Estimates for ideal, clean interfaces

{"formula": "SeO2(100) with a Li2PdO2(001) overlayer", "xc": "ML-predicted r2SCAN+rVV10", "work of separation W_sep [J/m^2]": 0.63}
{"formula": "Ni3N(0001) with a ZrRu(110) overlayer", "xc": "ML-predicted r2SCAN+rVV10", "work of separation W_sep [J/m^2]": 4.61}
{"formula": "PtGe(011) with a LaS(100) overlayer", "xc": "ML-predicted r2SCAN+rVV10", "work of separation W_sep [J/m^2]": 1.75}
{"formula": "Co(0001) on a rhombohedral perovskite-structured LaAlO3(10−14) substrate", "xc": "ML-predicted r2SCAN+rVV10", "remark": "this method failed a lab check: a work of adhesion's change between two substrates", "work of separation W_sep [J/m^2]": 1.36}
{"formula": "GaF3(10-14) with a Ca4Sb2O(001) overlayer", "xc": "ML-predicted r2SCAN+rVV10", "work of separation W_sep [J/m^2]": 1.11}
{"formula": "P63/mmc Ru(0001) on Fm-3m Ac(111)", "xc": "ML-predicted r2SCAN+rVV10", "work of separation W_sep [J/m^2]": 3.32}
{"formula": "Cmcm VB(010) on P3121 BaZnO2(01-12)", "xc": "ML-predicted r2SCAN+rVV10", "remark": "this method failed a lab check: work of separation", "work of separation W_sep [J/m^2]": 2.39}
{"formula": "La2Pd2O5(100) with a MgAu(110) overlayer", "xc": "ML-predicted r2SCAN+rVV10", "remark": "this method failed a lab check: work of separation", "work of separation W_sep [J/m^2]": 1.23}
{"formula": "B6P(0001) with a Nb2GaC(0001) overlayer", "xc": "ML-predicted r2SCAN+rVV10", "remark": "this method failed a lab check: work of separation", "work of separation W_sep [J/m^2]": 5.56}
{"formula": "Au(111) with a Cu3Al(021) overlayer", "xc": "ML-predicted r2SCAN+rVV10", "work of separation W_sep [J/m^2]": 2.82}
{"formula": "Mo(110) on a FeB-structured TiB(101) substrate", "xc": "ML-predicted r2SCAN+rVV10", "remark": "this method has passed no lab check, and failed one on pairs that react", "work of separation W_sep [J/m^2]": 4.3}
{"formula": "CaWO4(001) with a HfN(100) overlayer", "xc": "ML-predicted r2SCAN+rVV10", "remark": "this method failed a lab check: work of separation", "work of separation W_sep [J/m^2]": 1.74}
{"formula": "Fm-3m HgF2(110) on Fd-3m Si(100)", "xc": "ML-predicted r2SCAN+rVV10", "work of separation W_sep [J/m^2]": 4.18}
{"formula": "P63/mmc MnBi(10-10) on Pm-3m BaNbO3(110)", "xc": "ML-predicted r2SCAN+rVV10", "work of separation W_sep [J/m^2]": 1.05}
{"formula": "PtS(101) with an AuZn(110) overlayer", "xc": "ML-predicted r2SCAN+rVV10", "remark": "this method failed a lab check: work of separation", "work of separation W_sep [J/m^2]": 1.67}
{"formula": "Ru7B3(0001) with a NbSb2(10-1) overlayer", "xc": "ML-predicted r2SCAN+rVV10", "work of separation W_sep [J/m^2]": 2.85}
{"formula": "I4/mmm TiH2(101) on Fm-3m Li2Te(111)", "xc": "ML-predicted r2SCAN+rVV10", "remark": "this method failed a lab check: work of separation", "work of separation W_sep [J/m^2]": 0.45}
{"formula": "Fe2B(211) with an As(0001) overlayer", "xc": "ML-predicted r2SCAN+rVV10", "work of separation W_sep [J/m^2]": 1.25}
{"formula": "Bi2TeO6(010) with a ThIr5(10-10) overlayer", "xc": "ML-predicted r2SCAN+rVV10", "remark": "this method failed a lab check: work of separation", "work of separation W_sep [J/m^2]": 3.37}
{"formula": "AuI(001) with a Rb2O(111) overlayer", "xc": "ML-predicted r2SCAN+rVV10", "work of separation W_sep [J/m^2]": 0.41}
{"formula": "MoN(10-10) with a Zr(10-11) overlayer", "xc": "ML-predicted r2SCAN+rVV10", "work of separation W_sep [J/m^2]": 4.38}
{"formula": "Cu(111) on Al-ended Ti2AlN(0001) (211 MAX structure)", "xc": "ML-predicted r2SCAN+rVV10", "remark": "this method has passed no lab check, and failed one on pairs that react", "work of separation W_sep [J/m^2]": 3.3}
{"formula": "BaSiF6(10-10) with a ZrS(001) overlayer", "xc": "ML-predicted r2SCAN+rVV10", "remark": "this method failed a lab check: work of separation", "work of separation W_sep [J/m^2]": 0.43}
{"formula": "P6/mmm YGa2(10-11) on Cmc21 BaZnF4(110)", "xc": "ML-predicted r2SCAN+rVV10", "remark": "this method failed a lab check: work of separation", "work of separation W_sep [J/m^2]": 1.14}
{"formula": "CaIn2P2(0001) with a Co2FeAl(111) overlayer", "xc": "ML-predicted r2SCAN+rVV10", "remark": "this method failed a lab check: work of separation", "work of separation W_sep [J/m^2]": 3.45}
{"formula": "SnTe(110) with a LaCu2(10-10) overlayer", "xc": "ML-predicted r2SCAN+rVV10", "remark": "this method failed a lab check: work of separation", "work of separation W_sep [J/m^2]": 1.43}
{"formula": "IrP3(100) with a Ba3TiS5(001) overlayer", "xc": "ML-predicted r2SCAN+rVV10", "work of separation W_sep [J/m^2]": 1.23}
{"formula": "Pm-3m NbO(110) on P21/c SrBiO3(010)", "xc": "ML-predicted r2SCAN+rVV10", "remark": "this method failed a lab check: work of separation", "work of separation W_sep [J/m^2]": 3.64}
{"formula": "Be(0001) on LaInO3(001) (orthorhombic perovskite structure)", "xc": "ML-predicted r2SCAN+rVV10", "remark": "this method failed a lab check: a work of adhesion's change between two substrates", "work of separation W_sep [J/m^2]": 1.75}
{"formula": "PbS(100) with a LaB6(111) overlayer", "xc": "ML-predicted r2SCAN+rVV10", "remark": "this method failed a lab check: work of separation", "work of separation W_sep [J/m^2]": 0.72}
{"formula": "NdN(100) with a BaSe3(001) overlayer", "xc": "ML-predicted r2SCAN+rVV10", "work of separation W_sep [J/m^2]": 1.08}
{"formula": "B6O(10-11) with a Ta2N(0001) overlayer", "xc": "ML-predicted r2SCAN+rVV10", "remark": "this method failed a lab check: work of separation", "work of separation W_sep [J/m^2]": 4.85}